Estimates, from a fitted model

Each compound, then its ML-estimated enthalpy of formation [eV/atom]
Si₂Se, -0.30
WNi₃, -0.08
CaAgF3, -2.9
Ni₀.₇Co₀.₃As₂.₉₂, -0.21
CdAsBr5, -0.68
BaTb2O4, -3.6
In₀.₃TeCd₀.₇, -0.44
Mo3Au, 0.08
KBrF₂, -1.8
TbBe, -0.11
Nb₂Ag₉As₃O₁₇, -1.2
TiCuCo₂ [Fm-3m, #225], -0.25
Rb₂TeF₆, -2.6
Te₃SbCd₃, -0.36
TaMoH3O7, -1.9
Nb₂Co₂O₇, -2.3